A fitted model's guesses for real and hypothetical materials

Task: estimate the ML-r²SCAN with HSE06 band edges result for an aluminum contact to F-terminated diamond(111) (remark: this method failed a lab check).
Answer: barrier height ΦBn 0.57 eV

Q: What does ML-r²SCAN give for Zr₄BN (I4̄m2, #119)?
A: The resistivity ρ at 300 K is 54 micro-ohm cm.

Task: estimate the ML-r²SCAN result for amorphous silicon titanium oxynitride (Ti/(Si+Ti) = 0.44, N/(N+O) = 0.19) (remark: a learned potential made the glass).
Answer: predicted gap with tail states 2.17 eV

Q: What does ML-r²SCAN give for AuV₂Ti (P4₂/mmc, #131) (remark: without LO-TO splitting)?
A: The highest Γ-point phonon frequency is 291 cm⁻¹.

Q: What does ML-r²SCAN give for Rh₃Ag₃ZnY (Amm2, #38)?
A: The plasma energy is 3.65 eV.

Task: estimate the ML-r²SCAN with HSE06's shift result for a-Nb₀.₃₄Al₀.₃Ta₀.₂₃Zr₀.₁₃O₂.₁₄ (remark: a learned potential made the glass; this method failed a lab check).
Answer: predicted optical gap E_opt from Tauc extrapolation 4.42 eV

Q: What does ML-r²SCAN+U give for a (010) slab of SnMn₂O₄ (Pbam, #55) (from the bulk band edges)?
A: The E_vac − E_VBM is 4.94 eV.

Task: estimate the ML-HSE06 result for a (100) slab of PdAgBrF₆ (P4₂nm, #102) (from the bulk band edges).
Answer: E_vac − E_VBM 8.50 eV

Q: What does ML-HSE06 give for SnMgBa₂S₅ (Cmc2₁, #36)?
A: The electronic dielectric constant is 5.12.

Task: estimate the ML-r²SCAN result for La₃YSi₈Sb₄Ir₄ (P6̄, #174).
Answer: ΔHf -0.79 eV/atom

Task: estimate the ML-r²SCAN result for NbPd3 on InGaP2(001).
Answer: interfacial energy per unit area (γ_int) 0.30 J m-2

Task: estimate the ML-r²SCAN result for a-Ta₀.₆Si₀.₄O₂.₃ (remark: a learned potential made the glass).
Answer: predicted gap with tail states 3.88 eV